interface between NbNi3 and gallium phosphide (001); ML-DFT (r2SCAN); energy per unit interface area 0.7 J/m²
non-crystalline Sn–Ge–Se (18 at.% Sn, 39 at.% Ge and 43 at.% Se); ML-r²SCAN+rVV10 (remark: a learned potential made the glass); per-atom formation energy -0.1 eV per atom
Mg14MnCrO16 (space group Pmmm), (010) surface; ML-DFT (r2SCAN); valence band maximum below the vacuum level 2.2 eV
BeCN2 (space group #122), H_i; an ML model of the study of a defect (r²SCAN+rVV10, against HSE06's band edges) (remark: further charges may be stable); defect formation enthalpy at mid-gap E_F under the growth conditions most favourable to the defect 2.2 eV
trinickel boride (010) (Pnma) on a BST50 (110) (I4mm) [perovskite (100)] substrate; ML-r²SCAN+rVV10 (remark: this method failed a lab check); separation work 2.4 J/m²
holmium ruthenium telluride Ho3RuTe7 (space group #63), Te interstitial migration, path: the easiest; ML-r²SCAN on a learned potential's paths; migration barrier E_m 0.2 eV
LaRh2 (space group Fd-3m), (331) surface; ML-DFT (r2SCAN); CO adsorption energy (r2SCAN) -2.9 eV
Y3Au2 on Si(110), with segregated N; ML-r²SCAN with HSE06 band edges (remark: this method failed a lab check); Φ_Bn 0.4 eV